Crystal, Functional, Remark, Result
Si₃Ge–amorphous Ho₀.₈Er₀.₂O₁.₅ interface, ML-r2SCAN with hybrid band edges, a learned potential made the glass; this method failed a lab check; 4f levels left out, conduction band discontinuity ΔEc (positive if higher in Ho₀.₈Er₀.₂O₁.₅) 1.80 eV
In₂AsP–amorphous Al₀.₉Ba₀.₁O₁.₄₅ interface, ML-r2SCAN with hybrid band edges, a learned potential made the glass; this method failed a lab check, conduction band discontinuity ΔEc (positive if higher in Al₀.₉Ba₀.₁O₁.₄₅) 3.23 eV
amorphous BaO on GaN, ML-r2SCAN with hybrid band edges, a learned potential made the glass; this method failed a lab check, conduction band discontinuity ΔEc (positive if higher in BaO) 0.70 eV
SiGe₃–amorphous Nd₀.₉Si₀.₁O₁.₅₅ interface, ML-r2SCAN with hybrid band edges, a learned potential made the glass; this method failed a lab check; 4f levels left out, conduction band discontinuity ΔEc (positive if higher in Nd₀.₉Si₀.₁O₁.₅₅) 2.49 eV